A fitted model's guesses for real and hypothetical materials (not simulated directly).

When a ZnO (11-20)/Si (100) junction, lattice match 2 is calculated with ML-r²SCAN+rVV10 with HSE06 band edges, the VBO (ZnO − Si) is -2.18 eV.

When a SrMg2Sb2 (10-11)/hexagonal BN (0001) junction is calculated with ML-r²SCAN+rVV10 with HSE06 band edges, the VBO (SrMg2Sb2 − BN) is 3.44 eV.

We ran ML-r²SCAN+rVV10 with HSE06 band edges on an AlP (110)/KMgH3 (110) junction and found that its VBO (AlP − KMgH3) is 1.60 eV.

We ran ML-r²SCAN+rVV10 with HSE06 band edges on I41/amd TiO2(112) on I-42d CuGaS2(110) and found that its VBO (TiO2 − CuGaS2) is -2.71 eV.

We ran ML-r²SCAN+rVV10 with HSE06 band edges on a Sr2In2O5 (100)/NiO (100) junction and found that its VBO (Sr2In2O5 − NiO) is 1.30 eV.

We ran ML-r²SCAN+rVV10 with HSE06 band edges on a RbH (100)/AgCl (100) junction and found that its VBO (RbH − AgCl) is -0.59 eV.

When a CaTe (100)/BaCeO3 (010) junction is calculated with ML-r²SCAN+rVV10 with HSE06 band edges, the VBO (CaTe − BaCeO3) is 2.75 eV.

We ran ML-r²SCAN+rVV10 with HSE06 band edges on P42/mnm MgF2(110) on P-3m1 La2O3(0001), fit 2 and found that its VBO (MgF2 − La2O3) is -3.93 eV.

We ran ML-r²SCAN+rVV10 with HSE06 band edges on P63/mmc MgMoN2(10-12) on P63/mmc BaAgP(10-12) and found that its VBO (MgMoN2 − BaAgP) is 0.11 eV.

When a BeTe (111)B/MoSe2 (0001) junction is calculated with ML-r²SCAN+rVV10 with HSE06 band edges, the VBO (BeTe − MoSe2) is 0.73 eV.

We ran ML-r²SCAN+rVV10 with HSE06 band edges on Pnma MoO3(100) on F-43m CdS(110) and found that its VBO (MoO3 − CdS) is -2.42 eV.

We ran ML-r²SCAN+rVV10 with HSE06 band edges on I4/mmm Sm2O2Te(101) on Pca21 ZrO2(100) (remark: 4f levels left out) and found that its VBO (Sm2O2Te − ZrO2) is 3.63 eV.

When a SrTiO3 (110)/Si (100) junction, lattice match 2 is calculated with ML-r²SCAN+rVV10 with HSE06 band edges, the VBO (SrTiO3 − Si) is -2.81 eV.

When Cmce LaOS(110) on R-3m AgScO2(0001) is calculated with ML-r²SCAN+rVV10 with HSE06 band edges, the VBO (LaOS − AgScO2) is 1.17 eV.

When R-3m KLaO2(10-14) on F-43m ZnSe(100) is calculated with ML-r²SCAN+rVV10 with HSE06 band edges, the VBO (KLaO2 − ZnSe) is -1.41 eV.

We ran ML-r²SCAN+rVV10 with HSE06 band edges on a Ge (110)/CaCd2P2 (0001) junction and found that its VBO (Ge − CaCd2P2) is 0.52 eV.

We ran ML-r²SCAN+rVV10 with HSE06 band edges on a hexagonal CdS (10-10)/cubic ZnS (110) junction and found that its VBO (CdS − ZnS) is 0.01 eV.

When an Ag2SiS3 (10-1)/ZnSe (110) junction is calculated with ML-r²SCAN+rVV10 with HSE06 band edges, the VBO (Ag2SiS3 − ZnSe) is -0.20 eV.

When C2/m Y2Si2O7(110) on Fd-3m Co3O4(110) is calculated with ML-r²SCAN+rVV10 with HSE06 band edges, the VBO (Y2Si2O7 − Co3O4) is -1.43 eV.

We ran ML-r²SCAN+rVV10 with HSE06 band edges on a SrAl4O7 (110)/hexagonal MoTe2 (0001) junction and found that its VBO (SrAl4O7 − MoTe2) is -1.56 eV.

When a LiBr (110)/ZnSnF6 (11-20) junction is calculated with ML-r²SCAN+rVV10 with HSE06 band edges, the VBO (LiBr − ZnSnF6) is 3.96 eV.

When a Rb2S (110)/SrBi2O4 (100) junction, lattice match 2 is calculated with ML-r²SCAN+rVV10 with HSE06 band edges, the VBO (Rb2S − SrBi2O4) is 0.84 eV.

When a BaCu2O2 (101)/CaP (10-10) junction is calculated with ML-r²SCAN+rVV10 with HSE06 band edges, the VBO (BaCu2O2 − CaP) is -1.90 eV.

When a KTaO3 (110)/PbTi3O7 (100) junction is calculated with ML-r²SCAN+rVV10 with HSE06 band edges, the VBO (KTaO3 − PbTi3O7) is -1.35 eV.

We ran ML-r²SCAN+rVV10 with HSE06 band edges on an OsSi (110)/Li3Sb (110) junction and found that its VBO (OsSi − Li3Sb) is 0.51 eV.

We ran ML-r²SCAN+rVV10 with HSE06 band edges on a RbCl (110)/LaTaO4 (100) junction and found that its VBO (RbCl − LaTaO4) is -0.48 eV.

When an InAs (110)/OsSi (110) junction is calculated with ML-r²SCAN+rVV10 with HSE06 band edges, the VBO (InAs − OsSi) is -0.81 eV.

When a SrZn2P2 (10-11)/CuInSe2 (110) junction is calculated with ML-r²SCAN+rVV10 with HSE06 band edges, the VBO (SrZn2P2 − CuInSe2) is 0.40 eV.

We ran ML-r²SCAN+rVV10 with HSE06 band edges on a cubic ZnS (100)/CuScO2 (11-22) junction, lattice match 4 and found that its VBO (ZnS − CuScO2) is -0.10 eV.

When a rhombohedral MoS2 (0001)/Rb3AuO (110) junction is calculated with ML-r²SCAN+rVV10 with HSE06 band edges, the VBO (MoS2 − Rb3AuO) is -0.60 eV.

When a tetragonal HfO2 (100)/HfSe3 (001) junction is calculated with ML-r²SCAN+rVV10 with HSE06 band edges, the VBO (HfO2 − HfSe3) is -0.87 eV.

When a Bi2GeO5 (100)/Ag2BaS2 (0001) junction is calculated with ML-r²SCAN+rVV10 with HSE06 band edges, the VBO (Bi2GeO5 − Ag2BaS2) is -2.10 eV.